compound  space group  functional  result
AgPO₂F₂  No. 11  ML-r2SCAN  effective mass of a hole (m*h) 5.7 m_e
NaScAs2O7  C2  ML-r2SCAN  effective mass of a hole (m*h) 3.8 m_e
La₆Zr₃In₄Se₆S₁₅  No. 115  ML-HSE06 with spin-orbit coupling where it matters, averaged at 300 K, over all directions  average hole effective mass (HSE06) 0.97 m_e
GaSbTeSe3  P1  ML-r2SCAN+rVV10  effective mass of a hole (m*h) 0.74 m_e
KNa₂ScBr₆  No. 63  ML-r2SCAN+rVV10  effective mass of a hole (m*h) 3.6 m_e
Cs₄Br₃F  No. 71  ML-r2SCAN+rVV10  effective mass of a hole (m*h) 3.7 m_e
ZrInSbCO8  P21/c  ML-r2SCAN, averaged at 300 K, over all directions  average hole effective mass 6.5 m_e
Ba2HgAs2  Ibam  ML-r2SCAN+rVV10  effective mass of a hole (m*h) 0.52 m_e
Sr₄Cr₃Bi₃B₄S₁₉  No. 11  ML-r2SCAN+rVV10  effective mass of a hole (m*h) 2.76 m_e
K₂Mg₂Mo₆PbO₁₆  No. 156  ML-r2SCAN  effective mass of a hole (m*h) 4.5 m_e
Cu(SO₄)₂  No. 12  ML-r2SCAN+U+rVV10  effective mass of a hole (m*h) 6.3 m_e
Ca₂PH  No. 59  ML-r2SCAN  effective mass of a hole (m*h) 0.62 m_e